Estimates, from a fitted model

Columns: ML-estimated band gap energy [eV]; ML-estimated melting point T_m [K]; ML-estimated Debye temperature Θ_D [K]; ML-estimated incompressibility [GPa]; ML-estimated dielectric constant
Te$_{0.04}$SeS$_{0.96}$ 2.1 410 148 10.5 8.1
Cs2Zn0.1Cd0.9Cl4 4.9 790 138 14.9 6.9
YB(SbS$_4$)$_2$ 2.0 970 225 30.0 14.2
Ti$_{0.69}$W$_{0.31}$S$_{1.45}$Se$_{0.55}$ 0.45 1400 260 51 29.9
ZrSe$_{1.9}$S$_{0.1}$ 1.1 1600 221 36.4 38.6
Ag2NiGe3O8 [P4332] 2.7 1300 377 140 9.1
Na$_{0.1}$Cu$_{1.9}$ZnSnS$_4$ 1.5 1200 306 69 10.8
iron manganese tungsten oxide Fe2MnWO6 1.8 1600 396 139 19.3